Estimates, from a fitted model

# ML-estimated ionization energy [eV]; ML-estimated total thermal conductivity [W/(m K)]; ML-estimated band-gap energy [eV]
MoB0.12Se1.88, 5.3 5.3 0.82
ReH6CNCl3, 6.9 1.26 3.24
ClHoS, 7.0 2.40 3.69
Ag2GeMgO4, 7.1 1.42 2.44
Cd3O6SiSr, 6.5 1.92 3.24
Cu1.83Li0.17SnS3, 5.5 1.73 1.00
AgC3N3O3Rb2, 6.3 1.01 4.02
CrH4I16Rh2, 6.0 0.89 1.08
GdNaSe2, 5.6 2.19 3.02
Bi2Br7Cs, 7.1 0.285 2.59
La2O12Te3, 7.5 2.71 3.57